Estimated by a model fitted to DFT

Task: estimate the ML-HSE06 result for interstitial B diffusion in GaP [F-43m] (zinc-blende, charge +3).
Answer: hopping barrier for long-range diffusion 1.15 eV

Task: estimate the surrogate HSE06 result for interstitial H paired with a Na interstitial in zinc-blende GaSb.
Answer: association energy for H_i(+1) + Na_i(+1) → H_i–Na_i(+2) -0.11 eV

Q: What does ML-predicted HSE06 give for Sr migration by the interstitial mechanism in MgO [Fm-3m] (rock-salt, charge +2)?
A: The hopping barrier for long-range diffusion is 2.21 eV.

Q: What does ML-HSE06 give for a nearest-neighbor pair of a Sr_Hf substitution and Ge at a Hf site in HfZrO4 [Pc] (an ordered alloy) (remark: shallow levels aren't counted)?
A: The transition level above valence band (+1/0) is 0.65 eV.

Task: estimate the ML-predicted HSE06 result for the As_N-Sc_Al pair in wurtzite AlN (remark: shallow levels aren't counted).
Answer: +4/+3 ionization level above the VBM 0.08 eV

Q: What does estimated HSE06 give for the nearest-neighbour pair of As occupying one In site and Sc on the Zn sublattice in InGaZnO4 [P2/m] (an ordered alloy)?
A: The binding energy when E_F lies at mid-gap is -0.41 eV.

Q: What does ML-HSE06 give for the 1NN complex of I at a site normally held by P with S substituting for P in zinc-blende InP [F-43m]?
A: The complex binding energy, I_P(0) + S_P(+1) → I_P–S_P(+1) is 0.03 eV.

Task: estimate the ML-estimated HSE06 result for a nearest-neighbor pair of Y substituting for B and Te at an As site in zinc-blende BAs.
Answer: binding energy (positive if they attract) (Fermi level at the conduction band's bottom) 0.06 eV

Task: estimate the ML-HSE06 result for the +3 state of N(i) in YF3 (orthorhombic).
Answer: migration barrier 1.06 eV

Q: What does surrogate HSE06 give for migration of interstitial Mo in GeO2 [P42/mnm] (rutile, charge +4)?
A: The hopping barrier for long-range diffusion is 1.83 eV.

Q: What does estimated HSE06 give for the first-neighbour pair formed by the Mn_Hf substitutional defect and a vacancy on the O sublattice in HfO2 [Pca21]?
A: The binding energy (positive if they attract) (between neutral defects) is 3.95 eV.

Task: estimate the estimated HSE06 result for substitutional Li on the Al sublattice paired with a Ni_Al substitution in α-Al2O3.
Answer: neutral-state association energy 1.08 eV

Q: What does ML-predicted HSE06 give for a nearest-neighbor pair of O at a N site and substitutional Ba on the Ga sublattice in wurtzite GaN (remark: shallow levels aren't counted)?
A: The +1/0 level relative to the VBM is 0.57 eV.

Q: What does ML-predicted HSE06 give for interstitial nitrogen beside an iron atom at an interstitial site in β-Ga2O3?
A: The binding energy (Fermi level at the conduction band's bottom) is 0.64 eV.

Q: What does ML-HSE06 give for the 1NN complex of N on the O sublattice with interstitial C in bixbyite In2O3?
A: The binding energy (positive if they attract) (N_O(-1) + C_i(+4) → N_O–C_i(+3)) is 3.28 eV.

Task: estimate the ML-predicted HSE06 result for Ta_Zn–V_Zn pair in charge state +1 in zinc-blende ZnS.
Answer: migration barrier 1.73 eV

Q: What does estimated HSE06 give for a chlorine atom at an interstitial site beside aluminum in place of one lanthanum atom in A-type La2O3?
A: The binding energy (positive if they attract) (Al_La(0) + Cl_i(+1) → Al_La–Cl_i(+1)) is 0.62 eV.

Task: estimate the surrogate HSE06 result for Y occupying one Si site with the Si-on-N substitution as its nearest neighbour in β-Si3N4.
Answer: binding energy for Si_N(+1) + Y_Si(-1) → Si_N–Y_Si(0) 0.72 eV

Q: What does surrogate HSE06 give for Zr_i in the +2 charge state in cuprite Cu2O?
A: The hopping barrier for long-range diffusion is 0.72 eV.

Task: estimate the ML-estimated HSE06 result for a complex of Si on the O sublattice and a single Na interstitial at nearest-neighbour separation in α-quartz SiO2 [P3221].
Answer: binding energy (positive if they attract) (Si_O(+3) + Na_i(+1) → Si_O–Na_i(+4)) -1.42 eV

Q: What does ML-HSE06 give for the C_i-Li_i complex in zinc-blende ZnSe?
A: The binding energy at E_F = mid-gap is 0.44 eV.

Task: estimate the ML-estimated HSE06 result for Al_int, q = 0 in Si2N2O [Cmc21] (orthorhombic).
Answer: energy barrier for diffusion (excluding formation) 0.7 eV

Q: What does ML-predicted HSE06 give for a complex of substitutional Mn on the Si site and a single Bi atom replacing Si at nearest-neighbour separation in silicon?
A: The association energy for Bi_Si(+1) + Mn_Si(0) → Bi_Si–Mn_Si(+1) is 0.43 eV.

Task: estimate the ML-estimated r2SCAN result for the S_Ni–V_Ni complex in fluorite-type NiSi2.
Answer: migration enthalpy 2.65 eV